Machine-learning estimates, not calculations

surrogate r2SCAN gives Cr(i) in charge state 0 in SiGe (ordered zinc-blende) a rate-limiting migration barrier of 0.72 eV.
ML-predicted r2SCAN gives vanadium diffusing interstitially in InP (indium phosphide) (charge state +3) a migration barrier of 1.38 eV.
surrogate r2SCAN gives mobile interstitial Mn in charge state +3 in LaAlO3 (rhombohedral) a kinetic barrier to long-range diffusion of 1.43 eV.
ML-estimated r2SCAN gives Be on interstitial sites in the +2 charge state in SnO [P4/nmm] (tetragonal) a migration energy of 0.73 eV.
ML-estimated HSE06 gives vacancy-assisted As on Zr sites (with V_Zr) [-3] in ZrO2 (monoclinic) a rate-limiting migration barrier of 2.89 eV.
estimated r2SCAN predicts that Nb on interstitial sites with charge +2 in Cu2O [Pn-3m] (cuprite) has a migration barrier of 0.81 eV.
surrogate HSE06 gives Lu interstitial in the +3 charge state in wurtzite AlN a long-range migration barrier of 1.57 eV.
surrogate r2SCAN gives bismuth hopping via vacancies in SiC [P63mc] (4H, on C's site, paired with a vacancy of C, charge +2) a migration barrier of 6.04 eV.
ML-predicted r2SCAN gives silicon migration by the vacancy mechanism in AlAs [F-43m] (zinc-blende, on Al's site, paired with a vacancy of Al, charge -2) a migration barrier of 2.32 eV.
ML-predicted r2SCAN gives Ca atom at an interstitial site with charge +2 in zinc-blende GaP a migration barrier of 1.45 eV.
ML-HSE06 gives diffusing Be interstitials with charge +2 in CaF2 [Fm-3m] (fluorite-type) a rate-limiting migration barrier of 0.85 eV.
estimated r2SCAN predicts that P_int^+3 in WSe2 [P63/mmc] (bulk 2H) has a long-range migration barrier of 1.45 eV.
surrogate HSE06 gives Sn on interstitial sites with charge +2 in garnet Y3Al5O12 a diffusion barrier of 1.13 eV.
ML-estimated r2SCAN predicts that diffusing Pt interstitials in the +2 charge state in zinc-blende ZnSe has a migration barrier of 0.75 eV.
ML-predicted r2SCAN gives Sb_Ge bound to a nearest-neighbour Ge vacancy, q = 0 in germanium a migration enthalpy of 0.91 eV.
ML-estimated HSE06 gives As(O) diffusing via V(O), q = -1 in α-quartz SiO2 an activation energy for migration of 4.84 eV.